Estimated by a model fitted to DFT

monoclinic HfO2, substitutional Al on the Hf site adjacent to the Se_O substitutional defect
functional: ML-predicted HSE06
E_B (neutral): 2.46 eV